Approximate values from a learned model (not simulated directly).

Formula, Symmetry, Case, Method, Remark, Result
double-layer NbRhTe4, -, -, ML-r²SCAN+rVV10, this method failed a lab check, work of separation 0.367 J m-2
Fd-3m C(110) on Pm-3m Mg3NF3(100), -, -, ML-r²SCAN+rVV10 with HSE06 band edges, -, VBO (C relative to Mg3NF3) 0.89 eV
K3Gd3P4Se16, "C2/c, no. 15", -, ML-r²SCAN+rVV10, -, ΔHf -1.04 eV/atom
bilayer HfZrSe4, -, -, ML-r²SCAN+rVV10, this method failed a lab check, work of separation 0.285 J m-2
Mg6TiSiAs4S4, P21/c, -, ML-DFT (r2SCAN), -, ΔHf -1.10 eV/atom
NaLi2YP2, "P-3m1, no. 164", "sodium diffusion via vacancies, ion charge: 3, path: the easiest", ML-HSE06 on a learned potential's paths, -, activation energy for migration 0.79 eV
Tl2Ni2PoS6, "C2/m, no. 12", -, ML-r²SCAN+U, -, electron effective mass 0.69 m_e
SrB4S7, "Pmn21, no. 31", antisite sulfur on the strontium sublattice, ML-DD-RSH-CAM, further charges may be stable, (1+/0) CTL above the VBM 0.71 eV